Learned estimates of DFT results (not simulated directly)

amorphous indium zinc germanium oxide (In0.72Zn0.22Ge0.06O1.42) by ML-r2SCAN with HSE06's shift (remark: a learned potential made the glass; this method failed a lab check) -> optical constant n at 633 nm 2.126
BaSr2CaS4 [P2/m] by ML-r2SCAN+rVV10 and r2SCAN -> summed IR intensity ΣI_IR 2923 km/mol
Ca2SiO4 (C2S) [Pnma] by ML-r2SCAN -> lateral contraction ratio ν 0.292
TiTePdOF8 [C2/m] by ML-r2SCAN+rVV10 -> predicted change in band gap per unit volumetric strain 0.41 eV